Surrogate-model predictions

HfZrO4 [Pc], H interstitial adjacent to substitutional Be on the Zr site, an ordered alloy
functional: ML-predicted HSE06
binding energy (positive if they attract) (Be_Zr(0) + H_i(+1) → Be_Zr–H_i(+1)): 1.05 eV

4H-SiC, F-on-Si substitution as a nearest neighbour of the Sc-on-Si substitution
functional: ML-HSE06
pair binding energy (F_Si(-1) + Sc_Si(-1) → F_Si–Sc_Si(-2)): 0.84 eV

bixbyite In2O3, complex of a C_In substitution and a carbon atom occupying an oxygen site
functional: ML-predicted HSE06
binding energy for E_F pinned at the host's own trapped hole's level: 0.41 eV

hexagonal La2O3 [P-3m1], Mg on La's site next to Re on La's site
functional: ML-HSE06
binding energy (positive if they attract) (Mg_La(-1) + Re_La(0) → Mg_La–Re_La(-1)): 0.24 eV

baddeleyite (ZrO2), one Na atom in an interstitial position adjacent to the Sc-on-Zr substitution
functional: estimated HSE06
binding energy in the neutral charge state: 5 eV

diamond cubic Si [Fd-3m], nearest-neighbour pair of a single Co interstitial and one N atom in an interstitial position
functional: surrogate HSE06
energy gain upon Co_i(+1) + N_i(-1) → Co_i–N_i(0): 1.56 eV

cubic Sc2O3 [Ia-3], Y substituting for Sc as a nearest neighbour of an extra Na atom between lattice sites
functional: estimated HSE06
complex binding energy for total charge +1: 0.04 eV

C [Fd-3m], nearest-neighbour configuration of Sn at a site normally held by C and Mn at an interstitial site
functional: ML-HSE06
binding energy (positive if they attract) (Sn_C(0) + Mn_i(-1) → Sn_C–Mn_i(-1)): 1.03 eV

β-Ga2O3, W on Ga's site next to interstitial Cr
functional: surrogate HSE06
charge-conserving binding energy for W_Ga(+1) + Cr_i(+1) → W_Ga–Cr_i(+2): -0.15 eV

InGaZnO4 [P2/m], nearest-neighbor pair of a Te atom occupying an O site and Sr substituting for Ga, an ordered alloy
functional: ML-estimated HSE06
binding energy with the Fermi level at the valence band's top: 1.94 eV

zinc-blende ZnSe, Ni at an interstitial site in the first coordination shell of an empty Se lattice site
functional: estimated HSE06
binding energy associated with v_Se(-2) + Ni_i(0) → v_Se–Ni_i(-2): 1.05 eV

HfSiO4 [I41/amd], Al_Hf-La_Hf complex
functional: estimated HSE06
binding energy (positive if they attract) (Al_Hf(0) + La_Hf(+1) → Al_Hf–La_Hf(+1)): 0.85 eV

sapphire (aluminum oxide), substitutional Hf impurity at the Al site complexed with vanadium in an interstitial position
functional: estimated HSE06
binding energy ((Hf(Al)-vanadiumᵢ)••• from Hf(Al)• + vanadiumᵢ••, positive means attraction): -0.7 eV

diamond-cubic Ge [Fd-3m], In on Ge's site next to W on Ge's site
functional: ML-predicted HSE06
binding energy (positive if they attract) (Fermi level at the valence band's top): 0.96 eV

zircon, ZrSiO4, Al on Zr's site next to Ga on Zr's site
functional: ML-estimated HSE06
complex binding energy, Al_Zr(0) + Ga_Zr(-1) → Al_Zr–Ga_Zr(-1): 0.39 eV

m-HfO2, substitutional Ti on the Hf sublattice next to interstitial Co
functional: surrogate HSE06
energy released by the reaction Ti_Hf(0) + Co_i(+1) → Ti_Hf–Co_i(+1): 0.37 eV

2H-WSe2, one C atom in place of a host Se atom immediately neighbouring an extra Cr atom between lattice sites
functional: ML-estimated HSE06
binding energy (positive if they attract) (between neutral defects): 2.95 eV

wurtzite GaN, Br_N-Lu_Ga pair
functional: estimated HSE06
binding energy of the pair in charge state +2: 0.05 eV

wurtzite ZnO, Ge substituting for Zn paired with Hf in place of one Zn atom
functional: ML-predicted HSE06
complex binding energy, Ge_Zn(0) + Hf_Zn(+2) + e⁻ → Ge_Zn–Hf_Zn(+1): 0.42 eV

sinoite (Si2N2O), P at a N site beside a Nb atom occupying a Si site
functional: ML-estimated HSE06
binding energy (attraction positive) for Nb_Si(0) + P_N(0) → Nb_Si–P_N(0): 0.39 eV

bulk hexagonal BN, Al replacing a B atom next to Sn substituting for B
functional: estimated HSE06
Fermi-level-dependent binding energy at mid-gap: 0.11 eV

zinc-blende GaAs, complex of a calcium atom occupying a gallium site and iodine in place of one arsenic atom
functional: ML-estimated HSE06
binding energy with the Fermi level at the conduction band's bottom: 0.74 eV

2H-AlN, Fe_Al-P_N pair
functional: ML-HSE06
energy released by the reaction Fe_Al(+1) + P_N(+2) → Fe_Al–P_N(+3): 1.03 eV

rhombohedral LaAlO3 [R-3c], extra Ni atom between lattice sites adjacent to the Mg_Al substitutional defect
functional: ML-estimated HSE06
binding energy for E_F pinned at the conduction band's bottom: 0.27 eV

bromellite (BeO), Ti on Be's site next to interstitial Cu
functional: surrogate HSE06
binding energy (attraction positive) for Ti_Be(0) + Cu_i(-1) → Ti_Be–Cu_i(-1): 1.82 eV

α-quartz SiO2 [P3221], Re in place of one Si atom paired with a vacancy on the O site
functional: surrogate HSE06
binding energy with pair and constituents neutral: 1.27 eV

molybdenite (MoS2) [P63/mmc], As_S-V_S complex
functional: ML-predicted HSE06
neutral complex dissociation energy: 0.4 eV

zinc-blende CdTe, Na_Cd-N_i pair
functional: ML-estimated HSE06
binding energy associated with Na_Cd(-1) + N_i(+2) → Na_Cd–N_i(+1): 1 eV